- Ac$_8$Ba$_2$Li$_2$P$_8$S$_3$ [No. 87], (301) facet, from the bulk band edges: ML-HSE06 valence band maximum below the vacuum level 3.84 eV
- SrRhMg2 [C2/m]: ML-r²SCAN shear modulus 21.0 GPa
- AgC$_3$N$_2$H$_6$Al [No. 2], hydrogen vacancy (V$_{\mathrm{H}}$): ML-DD-RSH-CAM (remark: further charges may be stable) acceptor ionization energy (0/1-) 5.03 eV
- TiSe$_2$/ML PtTe$_2$: ML-r²SCAN+rVV10 unrelaxed work of adhesion 0.30 J/m²
- Ag$_4$Mn$_3$S$_{12}$Si$_3$Tl$_2$ [No. 82], (112) facet: ML-r²SCAN+rVV10 valence band maximum below the vacuum level 5.43 eV
- AgBi2Se3Cl [P21/m], interstitial Mg, in the growth that favours it most: ML-r²SCAN+rVV10 with HSE06 band edges (remark: further charges may be stable) formation energy for E$_F$ in the middle of the band gap 1.37 eV
- Zr$_{0.7}$In$_{0.3}$O$_{1.24}$Sn$_{0.31}$/4H-SiC heterojunction: ML-r²SCAN with hybrid band edges (remark: a learned potential made the glass; this method failed a lab check) conduction band discontinuity (insulator minus the semiconductor) -0.56 eV
- Ir$_5$Ta$_4$ [No. 139]: ML-r²SCAN plasma energy ħω_p 3.64 eV
- B$_{22}$Co$_{36}$Fe$_{28}$P$_{14}$ amorphous alloy: ML-r²SCAN (remark: a learned potential made the glass; the modulus is about 15% above a fully relaxed glass's) elastic modulus 184 GPa
- AgCu [Pm-3m], (100) surface: ML-r²SCAN surface energy σ 1.27 J/m²
- hexagonal LaZn$_5$(10$\bar{1}$0) contact on tetragonal Cu$_2$HgGeS$_4$(001): ML-r²SCAN+rVV10 with HSE06 band edges (remark: this method failed a lab check) Schottky barrier to the conduction band 0.39 eV
- Ge$_2$Se$_5$ [No. 14], nitrogen substitutional on selenium (N$_{\mathrm{Se}}$), in the growth that favours it most: ML-r²SCAN+rVV10 with HSE06 band edges (remark: further charges may be stable) formation energy for E$_F$ in the middle of the band gap 2.76 eV